Estimates from a network trained on simulations for materials that may not exist.

Rb2Ag4Sn3Se10 in P-1, no. 2, Ag_Rb by an ML model of the study of a defect (r2SCAN+rVV10, against HSE06's band edges) (remark: further charges may be stable) → defect's formation energy in mid-gap, under the growth that favours it 0.56 eV
Ba2La3DyAl4Zn3 in P1, no. 1 by ML-r2SCAN meta-GGA → shear modulus 22.6 GPa
Y3NiSn2 in Pnma, no. 62, (011) facet by ML-r2SCAN+rVV10 → work function 3.25 eV
amorphous aluminum silicon zinc oxide (Si/(Al+Si+Zn) = 0.24, Zn/(Al+Si+Zn) = 0.13) by ML-r2SCAN with HSE06's shift (remark: a learned potential made the glass; this method failed a lab check) → predicted Tauc gap 5.04 eV
I-42d AgGaTe2(110)/P-3m1 Ge2Sb2Te5(0001) by ML-r2SCAN+rVV10 (remark: this method failed a lab check) → work of separation 0.26 J/m²
Mg11CdP4N4 in P2/m, no. 10, (100) facet, from the bulk band edges by ML-r2SCAN meta-GGA → ionization potential 4.10 eV
Sr6Ge2NSe in P21/c by ML-HSE06 hybrid DFT → predicted band gap 0.00 eV
Y2V3N8 in P-1, no. 2 by ML-HSE06 hybrid DFT → electronic permittivity 9.0
P63mc CdS(10-10) on a P-3m1 La2O3(01-11) substrate by ML-r2SCAN+rVV10 with HSE06 band edges → valence offset (film less substrate) 0.61 eV
Am2MnPdO6 in R-3m by ML-HSE06 hybrid DFT → predicted band gap 0.14 eV
NiCrTe2 in P21/c by ML-r2SCAN+rVV10 → plasma frequency 1.22 eV
a-Si–B–O–H (30 at.% Si, 34 at.% B, 6 at.% O and 30 at.% H, ρ = 3.084 g/cm³) by ML-r2SCAN+rVV10 (remark: a learned potential made the glass) → Young's modulus 285 GPa
1L-BiOI in contact with VN(100) by ML-r2SCAN+rVV10 with HSE06 band edges (remark: this method failed a lab check) → electron barrier -0.51 eV
ZnAl2GeSe6 in Pnma, no. 62 by ML-r2SCAN+rVV10 → bulk modulus 32.8 GPa
BaRa(O2)2 in C2/m, no. 12 by ML-r2SCAN meta-GGA → static dielectric constant 19.2
Ga0.5625In0.4375Sb/Ge0.125Si0.875 heterojunction, coherently strained to (110)-oriented AlAs0.5P0.5 by ML-HSE06 + SOC (remark: this method failed a lab check) → electron barrier from the first layer into the second 0.26 eV